Rough figures, taken from calculations and perturbed at random

We ran approximate HSE on an O interstitial adjacent to F substituting for O in ferroelectric orthorhombic HfO<sub>2</sub> (remark: F_O–O_i(-1) has rearranged away from the named sites; the host may rearrange around F_O–O_i(-3)) and found that its E(−/3−) - E<sub>VBM</sub> is 5.3 eV.